Task: estimate the ML-r2SCAN meta-GGA result for CaSeO3 (space group Pnma).
Answer: lattice contribution to the thermal conductivity at 300 K (directional average, single isotope per element, r2SCAN + BTE) 4.3 W/m-K

Q: What does ML-r2SCAN meta-GGA give for HfK2SeS2 (space group Cmcm)?
A: The lattice contribution to the thermal conductivity at 300 K (directional average, single isotope per element, r2SCAN + BTE) is 1.12 W/m-K.

Task: estimate the ML-r2SCAN+U result for Cr2Co3Si3O12 (space group Ia-3d) (T/K = 300).
Answer: kL (no isotope scattering) 2.48 W/m-K

Q: What does ML-r2SCAN+U give for Au2NiSiO4 (space group P2/m) (T/K = 300)?
A: The kL (no isotope scattering) is 19.5 W/m-K.